Rough figures, taken from calculations and perturbed at random.

This section concerns a-Ti0.50(Si,Ge)0.50/Si0.5Ge0.5 (contact sample 9, dopant: Sb on Ge, plane 3, site 3, NN: 2 Ge, 2 Si), whose shift of the electron barrier in approximate r2SCAN (VASP, relaxed, spin orbit: False) is -0.30 eV.
With the approximate r2SCAN (Ansatz, on VASP's structure) functional, the shift of the electron barrier for the Ga_Si defect coordinated to 1 Ti and 4 Si at site 3 in plane 2 of Si/a-Ti0.50Si0.50 junction sample 7 works out to 0.13 eV.
We consider C for Ge in the film (site 1, with 3 Ti and 3 Ge as neighbours) at a contact of amorphous Ti0.50(Si,Ge)0.50 on Si0.5Ge0.5, sample 2, for which the approximate HSE06+SOC shift of the electron barrier is about 0.19 eV.
Note that the approximate r2SCAN (VASP, relaxed) shift of the electron barrier for Al in a void of the film (site 2, with 2 Ti and 8 Si as neighbours) at a contact of amorphous Ti0.50Si0.50 on Si, sample 8 is about -0.33 eV.
Entry for the S_Si defect coordinated to 2 Ti and 3 Si at site 1 in plane 1 of Si/a-Ti0.33Si0.67 junction sample 1: approximate r2SCAN (Ansatz, unrelaxed) shift of the electron barrier = -0.3 eV.
If approximate HSE06+SOC is used for a-Ti0.33(Si,Ge)0.67/Si0.5Ge0.5 (contact sample 3, dopant: As on Ge, plane 2, site 3, NN: 1 Ge, 3 Si), the resulting shift of the electron barrier is about -0.6 eV.
When the arsenic interstitial at site 3 (3 Ti, 2 Ge and 2 Si neighbours) in an amorphous Ti0.50(Si,Ge)0.50 contact layer on Si0.5Ge0.5 (sample 17) is treated with approximate r2SCAN (VASP, unrelaxed, k points: 2), the shift of the electron barrier is -0.01 eV.
With the approximate HSE06+SOC functional, the shift of the electron barrier for the Sn_Si defect coordinated to 4 Ti and 3 Si at site 4 in plane 1 of Si/a-Ti0.50Si0.50 junction sample 1 works out to -0.03 eV.
